Calculated results with some random noise added

We ran approximate HSE06 on the complex formed by a substitutional C impurity at the S site and a substitutional O impurity at the S site (CS–OS) in tungstenite (WS2) (P6_3/mmc, no. 194) and found that its association energy (positive if bound) for Fermi level at the conduction band minimum is -0.13 eV.

When La_i diffusion in corundum Al2O3 (q=+3) is calculated with approximate HSE06 (remark: r2SCAN's barrier changed by -0.49 eV from the smaller supercell to the larger, so it may not be converged in the cell's size; In r2SCAN a form with the displaced host atom further from the guest, or the host further rearranged, lies up to 0.6 eV below the lowest compact form), the ΔEm for 3D migration is 4.18 eV.

When N on O's site next to interstitial H in monoclinic ZrO2 (P21/c) is calculated with approximate HSE06, the (2+/0) charge transition level below the CBM is 3.38 eV.

We ran approximate HSE06 on the complex formed by C on the Si site and a native C interstitial (C_Si–C_i) in 4H-SiC and found that its association energy (positive if bound) for neutral defects is 3.77 eV.